## monoclinic C6H4BrNO [P2_1/c, no. 14]
ML-DFT (r2SCAN) results
electronic contribution to the dielectric constant: 3.2

## HoPd2Al [Pnma], (101) surface
ML-RPBE results
CO adsorption energy (RPBE): -1.1 eV